Machine-learned estimates follow: all values approximate what the named method would give, and none is a calculation or measurement. Some random noise has been added.

The surrogate HSE06 hybrid DFT binding energy (positive if they attract) (between neutral defects) for Be on Ce's site next to Sr on Ce's site in ceria (CeO2) (Fm-3m) is about 0.4 eV.
At the surrogate HSE06 hybrid DFT level, the pairing energy (> 0 is attractive) for neutral pair from neutral constituents for the Pd-B pair (Pd<sub>i</sub>–B<sub>Sr</sub>) in tetragonal O<sub>3</sub>SrTi (I4/mcm) is about 2.5 eV.
In surrogate HSE06 hybrid DFT, the association energy for neutral defects (positive if bound) associated with a defect pair of a Se atom occupying a S lattice site and a Cd atom occupying a Zn lattice site in zinc-blende ZnS (F-43m) is 0.8 eV.
The surrogate HSE06 hybrid DFT prediction for the E_b (> 0 is attractive) for neutral pair from neutral constituents of the La-Ti pair (La_Zn–Ti_i) in zinc-blende ZnS (F-43m, no. 216) is 0.4 eV.
The pair binding energy for neutral defects (energy cost of separating the pair) that surrogate HSE06 hybrid DFT assigns to a defect pair of a Si substitutional on O and an interstitial Zr atom in antiferrodistortive strontium titanate is 1.85 eV.
Surrogate HSE06 hybrid DFT puts the binding energy (neutral defects, isolated defects minus complex) for Sb<sub>O</sub>-Pd<sub>Al</sub> in θ-Al<sub>2</sub>O<sub>3</sub> at 2.0 eV.
Q: What is the surrogate HSE06 hybrid DFT neutral-pair binding energy for iron substituting for Mo adjacent to a single hydrogen adatom in single-layer MoS2? A: 2.3 eV.
Evaluating the binding energy (cost of moving the two defects far apart, all species neutral) for the first-neighbour pair formed by a single chromium adatom and substitutional selenium on the S site in single-layer WS2 with surrogate HSE06 hybrid DFT gives 0.8 eV.
With surrogate HSE06 hybrid DFT, the pairing energy (> 0 is attractive) for neutral defects for N on As's site next to interstitial N in cubic BAs (F-43m) is about 2.8 eV.
The surrogate HSE06 hybrid DFT pairing energy (energy cost of separating the pair) for neutral defects for a pair made of an interstitial chlorine atom and arsenic on the oxygen site in monoclinic ZrO$_2$ (P2$_1$/c, no. 14) is 2.61 eV.
In surrogate HSE06 hybrid DFT, the complex binding energy (neutral pair from neutral constituents, energy cost of separating the pair) associated with interstitial Al next to interstitial Pt in zinc-blende InP (F-43m) is 1.3 eV.
The value we adopt for the surrogate HSE06 hybrid DFT binding energy (positive if they attract) (between neutral defects) of the bismuth-bismuth pair (BiGa–BiN) in gallium mononitride (GaN) is 0.4 eV.
Checked the surrogate HSE06 hybrid DFT binding energy E$_b$ (energy released on pairing) for neutral pair from neutral constituents for a nearest-neighbor $\mathrm{Cr_{i}}$–$\mathrm{Nb_{i}}$ pair in rhombohedral AlLaO$_3$ and got about 2.6 eV.
The short answer is that the surrogate HSE06 hybrid DFT defect-pair binding energy (all species neutral, positive for attraction) for chromium on the W sublattice paired with an added boron atom on top of the layer at nearest-neighbour distance in single-layer WS2 is 2.2 eV.
For H at the As position paired with a Cr interstitial defect in cubic AsB, the association energy (neutral defects, isolated defects minus complex) expected from surrogate HSE06 hybrid DFT is 2.6 eV.
